A neutral N vacancy in CsVN2 (Fd-3m) (N-rich) was studied in ML-r²SCAN, where its formation energy equals 3.1 eV. Within ML-r²SCAN+rVV10, a neutral vacant Ca site (Va_Ca) in CsCaZnInFe₂S₇ (Fdd2, orthorhombic) (under calcium-rich conditions) is found to have a formation energy of 6.9 eV. A neutral vacant N site (Va_N) in C₁₁H₇N (P2₁, monoclinic) (under nitrogen-rich conditions) was studied in ML-r²SCAN, where its formation energy equals 2.3 eV. A neutral Cu vacancy in ScCu2 (P6/mmm) (Cu-rich) was studied in ML-r²SCAN, where its formation energy equals 1.0 eV. Within ML-r²SCAN, a neutral vacant Bi site (Va_Bi) in Bi₂NiO₄ (Pcca, orthorhombic) (under bismuth-rich conditions) is found to have a formation energy of 4.6 eV. A neutral vacant S site (Va_S) in Sm₃GaS₆ (Cmc2₁, orthorhombic) (under sulfur-rich conditions) was studied in ML-r²SCAN, where its formation energy equals 3.5 eV. A neutral Al vacancy in Y2CuAl2 (C2/m) (Al-rich) was studied in ML-r²SCAN, where its formation energy equals 2.0 eV. A neutral vacant O site (Va_O) in GdRuTeO₆ (P3̄1c, trigonal) (under oxygen-rich conditions) was studied in ML-HSE, where its formation energy equals 3.1 eV. Within ML-r²SCAN, a neutral Ge vacancy in GeLi2Mo2 (Pnma) (Ge-rich) is found to have a formation energy of 3.2 eV. A neutral vacant Mg site (Va_Mg) in Mg₂ZnO₃ (C2/c, monoclinic) (under magnesium-rich conditions) was studied in ML-r²SCAN, where its formation energy equals 8.0 eV. Within ML-r²SCAN, a neutral vacant vanadium site (Va_V) in hexagonal V₅Si₃ (under vanadium-rich conditions) is found to have a formation energy of 2.3 eV. Within ML-r²SCAN, a neutral vacant Al site (Va_Al) in ZrPdAl (Amm2, orthorhombic) (under aluminum-rich conditions) is found to have a formation energy of 2.6 eV. Within ML-r²SCAN, a neutral La vacancy in CaLaZr9Ti6Rh11 (Fm-3m) (La-rich) is found to have a formation energy of 1.8 eV. Within ML-r²SCAN, a neutral vacant Al site (Va_Al) in Al₂CO (I4̄2d, tetragonal) (under aluminum-rich conditions) is found to have a formation energy of 5.5 eV. Within ML-r²SCAN+rVV10, a neutral vacant O site (Va_O) in Li₃PO₄ (P4̄3m, cubic) (under oxygen-rich conditions) is found to have a formation energy of 5.6 eV. Within ML-r²SCAN, a neutral Se vacancy in Er2GeSe (R-3m) (Se-rich) is found to have a formation energy of 5.1 eV. Within ML-r²SCAN, a neutral vacant W site (Va_W) in ScW₈ (C2/m, monoclinic) (under tungsten-rich conditions) is found to have a formation energy of 3.4 eV. Within ML-r²SCAN, a neutral vacant B site (Va_B) in YCo₂B₂ (I4/mmm, tetragonal) (under boron-rich conditions) is found to have a formation energy of 2.8 eV. A neutral V vacancy in V3Zn18CuAg2 (R3) (V-rich) was studied in ML-r²SCAN, where its formation energy equals 1.0 eV. A neutral vacant C site (Va_C) in C₁₈H₂₀N₄ (P1̄, triclinic) (under carbon-rich conditions) was studied in ML-r²SCAN, where its formation energy equals 0.2 eV. A neutral O vacancy in SrMg2O3 (Pmm2) (O-rich) was studied in ML-r²SCAN, where its formation energy equals 6.4 eV. Within ML-GGA-PBEsol, a neutral vacant Mg site (Va_Mg) in MgIrCu (Imma, orthorhombic) (under magnesium-rich conditions) is found to have a formation energy of 2.5 eV. Within ML-HSE, a neutral vacant O site (Va_O) in SrGaPO (P6₃mc, hexagonal) (under oxygen-rich conditions) is found to have a formation energy of 4.9 eV. Within ML-r²SCAN+rVV10, a neutral vacant Te site (Va_Te) in Sc₂Ni₂SnTe (I4̄2d, tetragonal) (under tellurium-rich conditions) is found to have a formation energy of 4.9 eV. Within ML-r²SCAN, a neutral vacant vanadium site (Va_V) in VMoMn₄ (F4̄3m, cubic) (under vanadium-rich conditions) is found to have a formation energy of 2.9 eV. Within ML-r²SCAN+U, a neutral O vacancy in Hf2Ti13Ag12O38 (P-1) (O-rich) is found to have a formation energy of 0.3 eV. Within ML-r²SCAN+U, a neutral vacant Fe site (Va_Fe) in CaFe₃Hf₄O₁₂ (Im3̄, cubic) (under iron-rich conditions) is found to have a formation energy of 1.8 eV. Within ML-r²SCAN, a neutral vacant N site (Va_N) in Tb₅YN₄ (R3̄m, rhombohedral) (under nitrogen-rich conditions) is found to have a formation energy of 4.4 eV. A neutral vacant Pt site (Va_Pt) in Mg₃₀Pt₁₇Zn₂ (P4̄m2, tetragonal) (under platinum-rich conditions) was studied in ML-r²SCAN, where its formation energy equals 0.5 eV. A neutral vacant Se site (Va_Se) in AgLaSe₂ (P3̄m1, trigonal) (under selenium-rich conditions) was studied in ML-HSE, where its formation energy equals 3.0 eV. A neutral vacant O site (Va_O) in Sr₂TmTaO₆ (P2₁/c, monoclinic) (under oxygen-rich conditions) was studied in ML-r²SCAN, where its formation energy equals 7.2 eV. A neutral vacant S site (Va_S) in ZnBe₁₃S₁₅ (P3m1, trigonal) (under sulfur-rich conditions) was studied in ML-r²SCAN, where its formation energy equals 1.4 eV.